Regarding IF3, its ML-estimated melting point T_m is 330 K.